Machine-learning estimates, not calculations

According to ML-estimated HSE06, an interstitial Fe atom with an extra O atom between lattice sites as its nearest neighbour in monoclinic HfO2 (remark: shallow levels aren't counted) has a distance of the 0/-1 level below the conduction band of 2.56 eV.
At the ML-predicted HSE06 level, the N_i-Ni_i complex in wurtzite AlN (remark: shallow levels aren't counted) shows a +2/+1 level below the conduction band minimum of 4.59 eV.
According to estimated HSE06, the C_O-Sr_Hf complex in HfZrO4 [Pc] (an ordered alloy) (remark: shallow levels aren't counted) has a ε(-1/-2) measured down from the conduction band edge of 2.08 eV.